Learned estimates of DFT results for materials that may not exist:

Compound, Symmetry, System, Method, Isochoric heat capacity per unit volume [MJ/(m³ K)]
tetragonal Hf3ZrIn9Rh3S16, P-4, T = 300 K, ML-r²SCAN, 1.66